Compound	Space group	Case	Functional	Remark	Defect's formation energy in mid-gap, under the growth that favours it [eV]
barium magnesium oxide (BaMgO2)	P3121, trigonal	phosphorus interstitial	an ML model of the study of a defect (r²SCAN, against HSE06's band edges)	further charges may be stable	3.50